Values estimated by a neural network for materials that may not exist (not first-principles results).

* BaZnAsF in P4/nmm: ML-r²SCAN lattice contribution to the thermal conductivity at 300 K (directional average, single isotope per element, r2SCAN + BTE) 4.2 W/(m K)
* KHSeO4 in P2_1/c, T = 300 K: ML-r²SCAN κL (isotopically pure) 0.80 W/(m K)